* hexaindium heptasulfide (In6S7) (space group P21/m, no. 11): ML-r2SCAN+rVV10 estimated electronic band gap 0.41 eV
* Rb2IrO3 (space group C2/m, no. 12), neutral O vacancy defect, O-rich growth conditions: ML-r2SCAN formation energy E_f 3.00 eV
* LaY2GaO6 (space group Pmmm), (110) surface, from the bulk band edges: ML-r2SCAN ionization potential (IP) 5.40 eV
* Cu21OTe16 (space group Pm): ML-r2SCANh formation enthalpy -0.13 eV atom⁻¹
* PtSe2 monolayer/ZrSiS: ML-r2SCAN+rVV10 with HSE06 band edges (remark: this method failed a lab check) Schottky barrier to the conduction band 0.83 eV
* CsCdBr3 (space group Pnma), Na on Cd's site, in the growth that favours it most: ML-r2SCAN+rVV10 with HSE06 band edges (remark: further charges may be stable) formation energy with the Fermi level at midgap 0.07 eV
* Cd2ZnS3 (space group Cmc21), S on Zn's site, in the growth that favours it most: ML-r2SCAN+rVV10 with HSE06 band edges (remark: further charges may be stable) formation energy with the Fermi level at midgap 2.10 eV
* Sb5P2RuO15 (space group Cmcm, no. 63): ML-r2SCAN optical dielectric constant 4.50
* ordered MoTe0.5Se1.5 (space group Cmce, no. 64), (021) slab: ML-r2SCAN+D4 ionization potential (IP) 5.13 eV
* Ba2Li3Y5SnS13 (space group R-3m, no. 166): ML-r2SCAN+rVV10 effective mass of holes 1.32 m0
* NbB contact on Ge(001): ML-r2SCAN with HSE06 band edges (remark: this method failed a lab check) Schottky barrier to the conduction band 0.57 eV
* rhombohedral LiPb(11-20)/trigonal Ge2Sb2Te5(0001): ML-r2SCAN+rVV10 with HSE06 band edges (remark: this method failed a lab check) Schottky barrier to the conduction band -0.11 eV
* FeNi5Rh2 (space group I4/mmm, no. 139): ML-r2SCAN estimated electronic band gap 0.00 eV
* Y2Pt3ZnAl4 (space group R3m): ML-r2SCAN formation enthalpy -1.01 eV atom⁻¹
* Ba4Zn6CoSe6S5 (space group P4mm, no. 99), Ba vacancy defect: ML-HSE06 (remark: further charges may be stable) charge-state transition level (0/−) referenced to the VBM 0.32 eV
* monolayer WSSe (S side down) on NbN(100): ML-r2SCAN+rVV10 with HSE06 band edges (remark: this method failed a lab check) Schottky barrier to the conduction band 0.31 eV
* CdGe2O5 (space group P-1, no. 2), vacancy-mediated Cd self-diffusion, ion charge: 2, path: the easiest: ML-HSE06 on a learned potential's paths migration energy 2.20 eV
* amorphous Ga45Si30W25 oxide: ML-r2SCAN+rVV10 (remark: a learned potential made the glass) elastic modulus (E) 50.5 GPa
* LaNi2W3 (space group Cmcm, no. 63): ML-r2SCAN plasma frequency 2.99 eV
* amorphous SiO2/HfO2 with a mixed-oxide dipole layer (75% Pm, 25% Sr): ML-r2SCAN (remark: a learned potential made the glass; this method failed a lab check; the HfO2 is largely crystalline) ΔVT -0.748 V
* Al(111) on a ZrO2(110) (polar orthorhombic hafnia type) substrate: ML-r2SCAN+rVV10 with HSE06 band edges Schottky barrier to the conduction band 1.32 eV
* Ba4SrLaAgPt (space group R3, no. 146): ML-r2SCAN plasma frequency 1.40 eV
* interface of SiGe (Ge content 25%) with Si0.3125Ge0.65625Sn0.03125 on a (110) Si substrate: ML-HSE06 with spin–orbit coupling (remark: this method failed a lab check) valence band discontinuity ΔEv (positive if higher in the first layer) -0.56 eV
* Y7CuTe5Se2 (space group P-3m1, no. 164): ML-r2SCAN modulus of rigidity 34.7 GPa
* amorphous SiO2/HfO2 with a mixed-oxide dipole layer (75% Ba, 25% In): ML-r2SCAN (remark: a learned potential made the glass; this method failed a lab check; the HfO2 is largely crystalline) ΔVT -1.149 V
* SrMgVO4F (space group C2/c, no. 15): ML-r2SCAN static dielectric constant κ 11.6
* bismuth vanadate (BiVO4) (space group I41/a, no. 88), H interstitial, growth conditions giving the lowest defect formation energy: ML-r2SCAN with HSE06 band edges (remark: further charges may be stable) formation energy with the Fermi level at midgap 0.20 eV
* LaPd6Sn (space group P4/mmm, no. 123): ML-r2SCAN electron-phonon resistivity at 300 K 14.4 μΩ·cm
* amorphous Ga23.6Zn10.2Sn6.9O59.3: ML-r2SCAN (remark: a learned potential made the glass) static relative permittivity εr 12.6
* interface of CaSnO3 with CaSn0.25Ti0.75O3 on a (001) Sr0.5Pb0.5Ti0.75Ge0.25O3 substrate: an ML model of a dielectric-dependent hybrid with spin–orbit coupling (remark: this method failed a lab check) valence band discontinuity ΔEv (positive if higher in the first layer) -0.59 eV
* InBSeS (space group Cc, no. 9), substitutional N on the Se site: ML-r2SCAN with HSE06 band edges (remark: further charges may be stable) charge-state transition level (0/−) referenced to the VBM 0.11 eV
* Sc5Zn18Si12Pd18Rh12 (space group R3m, no. 160), (11-20) slab: ML-RPBE adsorption energy of atomic sulfur at the GGA-RPBE level -1.76 eV